Surrogate-model predictions

Task: estimate the ML-estimated r2SCAN+rVV10 result for Fe2B(101) on a Sr(10-11) substrate.
Answer: W_sep 2 J/m2

Q: What does ML-estimated r2SCAN+rVV10 give for HfIr3(100) on a Sr4P2O(001) substrate (remark: this method failed a lab check: work of separation)?
A: The W_sep is 2.1 J/m2.

Task: estimate the ML-estimated r2SCAN+rVV10 result for F-43m TiPtGe(110) on I-42d CdGeAs2(101).
Answer: W_sep 1.8 J/m2

Task: estimate the ML-estimated r2SCAN+rVV10 result for tetragonal BaTiO3(210) on a SrZrN2(10-14) substrate.
Answer: W_sep 1.6 J/m2

Task: estimate the ML-estimated r2SCAN+rVV10 result for the Au(001)–Ti-terminated 312 MAX-structured Ti3AlC2(0001) interface (remark: this method has passed no lab check, and failed one on pairs that react).
Answer: W_sep 4.3 J/m2

Q: What does ML-estimated r2SCAN+rVV10 give for Fd-3m YNi2(100) on Pm-3m HfRu(100)?
A: The W_sep is 3.8 J/m2.

Task: estimate the ML-estimated r2SCAN+rVV10 result for the CuAu(101)–B-terminated aluminium diboride-structured TiB2(0001) interface (remark: this method has passed no lab check, and failed one on pairs that react).
Answer: W_sep 3.3 J/m2

Task: estimate the ML-estimated r2SCAN+rVV10 result for ZnGa2S4(100) on a MnS(100) substrate.
Answer: W_sep 0.3 J/m2

Q: What does ML-estimated r2SCAN+rVV10 give for BaMgF4(010) on a ScAlO3(100) substrate?
A: The W_sep is 0.9 J/m2.

Task: estimate the ML-estimated r2SCAN+rVV10 result for C2/c BiVO4(010) on P-43n Ag3PO4(110).
Answer: W_sep 0.7 J/m2

Task: estimate the ML-estimated r2SCAN+rVV10 result for Sb(01-15) on a tetragonal YSi2(001) substrate.
Answer: W_sep 0.8 J/m2

Task: estimate the ML-estimated r2SCAN+rVV10 result for YPt3(100) on a Te2SO7(010) substrate (remark: this method failed a lab check: work of separation).
Answer: W_sep 0.8 J/m2